Estimates from a network trained on simulations for real and hypothetical materials (not simulated directly):

Cu2MgVS4 (P212121)
functional: ML-DD-RSH-CAM with spin-orbit coupling
estimated band gap Eg: 1.73 eV